# Properties predicted by machine learning (not simulated directly)

Within ML-DFT-r2SCAN, Ba7La12Th3Ge34 (C2/m) is found to have a formation energy from the elements of -0.77 eV/atom.
ScZrHfY (C2/c) was studied in ML-DFT-r2SCAN, where its estimated band gap E_g equals 0.00 eV.
Within ML-DFT-r2SCAN, the interface between AuCo and a-SiO2 (remark: a learned potential made the glass) is found to have an unrelaxed work of separation of 0.07 J/m².
Within ML-DFT-r2SCAN, the (0001) surface of VOs3 (P63/mmc) is found to have a workfunction of 4.94 eV.
the a-Al0.7La0.3O0.91N0.39/4H-SiC insulator-semiconductor interface was studied in ML-r2SCAN with hybrid band edges (remark: a learned potential made the glass; this method failed a lab check), where its conduction band discontinuity ΔE_c (positive if higher in the insulator) equals 0.56 eV.
Within ML-DFT-r2SCAN, the Ti impurity in Pd at T = 500 K is found to have an intergranular segregation free energy of -0.03 eV.
Within ML-r2SCAN and r2SCAN+rVV10, GaInAg2Te2Se2 (C2) is found to have a clamped-ion dielectric permittivity ε(∞) of 9.0.
NiVRbSbS5 (Pm) was studied in ML-DFT-HSE06, where its estimated band gap E_g equals 1.29 eV.